Predictions of a model fitted to DFT (not calculations)

We ran ML-r2SCAN+rVV10 on HfPdSn(100) [F-43m] on a LaNbO4(22-1) [C2/c] substrate (remark: this method failed a lab check) and found that its ideal work of separation is 1.39 J/m².
We ran ML-HSE06+SOC on In0.625Al0.375P/Hg0.125Mg0.875S on GaAs(110) (remark: this method failed a lab check) and found that its conduction band offset Ec(Hg0.125Mg0.875S) − Ec(In0.625Al0.375P) is -0.20 eV.
We ran ML-r2SCAN+rVV10 on Cu(111) in contact with GaPO4(01−12) (remark: this method failed a lab check) and found that its ideal work of separation is 0.87 J/m².
We ran ML-r2SCAN+rVV10 with HSE06 band edges on BiVO4(010) [C2/c] with a MgCl2(0001) [P-3m1] overlayer and found that its valence band offset Ev(MgCl2) − Ev(BiVO4) is -1.11 eV.
When O vacancy migration in MoB2O6 (Pnma, no. 62) (ion charge: -2, path: the easiest) is calculated with ML-r2SCAN on a learned potential's paths, the E_mig is 0.95 eV.
We ran ML-r2SCAN with HSE06 band edges on Zn on β-Ga2O3(100) (remark: this method failed a lab check) and found that its Ec − EF at the interface is 0.32 eV.
When a (0 2 1) slab of SrGaGe2 (strontium gallium germanide) (Cmcm, no. 63) is calculated with ML-DFT (r2SCAN), the electron work function is 3.27 eV.
We ran ML-DFT (r2SCAN) on a (1 1 6) slab of Hf2ScO8P (I-4m2, no. 119) and found that its ionisation energy is 7.32 eV.
When MnSc2ZrS6 (R3) is calculated with ML-DFT (r2SCAN), the electron effective mass m* is 1.94 m0.
We ran ML-DFT (r2SCAN) on the (010) surface of LiTiS(PS4) (Pnma) and found that its surface energy γ is 0.17 J/m².
We ran ML-DFT (r2SCAN) on a (1 0 1) slab of Zr5Mn4Rh intermetallic (P4/mmm, no. 123) and found that its surface energy γ is 1.77 J/m².
When CoSi2(111) [Fm-3m] on a RbTbSe2(10-14) [R-3m] substrate is calculated with ML-r2SCAN+rVV10 (remark: this method failed a lab check), the ideal work of separation is 0.75 J/m².
We ran ML-DFT (r2SCAN) on La5ZrAs6 (C2/m) and found that its formation energy is -1.73 eV atom⁻¹.
We ran ML-r2SCAN+rVV10 on InTe(110) [Fm-3m] on a Nb3Pt(110) [Pm-3n] substrate (remark: this method failed a lab check) and found that its ideal work of separation is 2.88 J/m².
We ran ML-DFT (r2SCAN) on a (20-23) slab of Mo9Al12TiTaN25 (P63/mmc, no. 194) and found that its surface energy γ is 2.73 J/m².
We ran ML-r2SCAN+U on Zn2VMg6SrO10 (P-1, no. 2) and found that its electron effective mass m* is 0.37 m0.
When TlAgCaF6 (thallium silver calcium fluoride) (P42nm, no. 102) is calculated with ML-DFT (r2SCAN), the mh is 6.4 m0.
When Sr2ZnF6 (Cmce) is calculated with ML-DFT (r2SCAN) (remark: without LO-TO splitting), the top zone-centre optical mode is 484 cm-1.
We ran ML-DFT (r2SCAN) on amorphous Cu27Zr73 (remark: a learned potential made the glass) and found that its ΔE_form is 0.03 eV atom⁻¹.
When MgIn2S4 (magnesium indium sulfide) (R-3m, no. 166) is calculated with ML-r2SCAN+rVV10, the formation energy is -1.01 eV atom⁻¹.
We ran ML-r2SCAN+U on a learned potential's paths on Mg vacancy migration in Mg30CuCoO32 (magnesium copper cobalt oxide) (Pmmm, no. 47) (ion charge: 2, path: the easiest) and found that its E_mig is 2.17 eV.
When WSc2TaO8 (Cmmm) is calculated with ML-DFT (r2SCAN), the bulk modulus is 217 GPa.
We ran ML-r2SCAN+rVV10 on melt-quenched amorphous As-Ga-Sb (24 at.% Ga and 21 at.% Sb, balance As) (remark: a learned potential made the glass) and found that its ΔE_form is -0.11 eV atom⁻¹.
We ran ML-r2SCAN+rVV10 on ZnSnSbP (I212121) (temperature: 300) and found that its lattice contribution to the thermal conductivity at room temperature (directional average, single isotope per element, r2SCAN + BTE) is 14.1 W/m·K.
We ran ML-r2SCAN+rVV10 on C12H20AuN3Se (P-1) and found that its formation energy is -0.08 eV atom⁻¹.
When SrVO3 on AlGaN2(000-1) is calculated with ML-r2SCAN with HSE06 band edges (remark: this method failed a lab check), the Ec − EF at the interface is 3.41 eV.
When Y5ZnRe3N10 (yttrium zinc rhenium nitride) (C2221, no. 20) is calculated with ML-DFT (r2SCAN), the formation energy is -1.15 eV atom⁻¹.
When Sb at the O position in NaErO2 (sodium erbium oxide) (C2/c, no. 15) is calculated with ML-r2SCAN with HSE06 band edges (remark: further charges may be stable; 4f levels left out), the acceptor level (0/-) above Ev is 3.60 eV.
When ordered Ba0.5Sr0.5ZrO3 (P4/mmm, no. 123) is calculated with ML-DFT (r2SCAN), the formation energy is -3.57 eV atom⁻¹.
We ran ML-hybrid DFT (HSE06) on a (1 0 0) slab of NbNaSb2O6 (Pa-3, no. 205) (from the bulk band edges) and found that its ionisation energy is 6.60 eV.
When AlBiO3 (aluminum bismuth oxide) (C2/m, no. 12) is calculated with ML-DFT (r2SCAN), the optical dielectric constant calculated with r2SCAN is 4.64.
When BeBi2O4 (beryllium bismuth oxide) (C2/m, no. 12) is calculated with ML-r2SCAN+rVV10, the lattice contribution to the thermal conductivity at room temperature (directional average, single isotope per element, r2SCAN + BTE) is 3.4 W/m·K.